- glassy Se42Ga24Te24Ge10: ML-r2SCAN+rVV10 (remark: a learned potential made the glass) mean coordination number 2.9
- Hf3PtRu2 (space group P4/mmm): ML-DFT (r2SCAN) quasi-static Q_LSPR (−ε_1/ε_2) at 633 nm 0.10
- Ge (110) (Fd-3m) on top of AlN (10-10) (P6_3mc): ML-r2SCAN+rVV10 interface dipole Δ 0.93 eV
- AgF4I2P (space group R3): ML-DFT (r2SCAN) cell volume per atom 23.4 Å^3/atom